Values estimated by a neural network for materials that may not exist:

According to ML-DFT-r2SCAN, GeTe2PdRuS (Imm2) has an elastic tensor component C66 of 48.2 GPa.
At the ML-r²SCAN+rVV10 shifted to the HSE06 gap level, C11H12ClO4P (P-1) shows a direct contribution to the absorption coefficient at 589 nm of 0.0 per μm.
At the ML-DFT-r2SCAN level, BaRhZn2Ga (P4/mmm) shows an elastic tensor component C66 of 15.2 GPa.
According to ML-DFT-r2SCAN, La2MnAgN (P4/mmm) has an energy of cohesion of 4.50 eV atom⁻¹.